Surrogate-model predictions

* cubic ZnS(110)/rhombohedral NaLuS2(0001) interface: ML-r2SCAN+rVV10 ideal work of separation 0.26 J m-2
* TiSi2(010) [Fddd]/hexagonal Zr(10-11) interface: ML-r2SCAN+rVV10 ideal work of separation 3.66 J m-2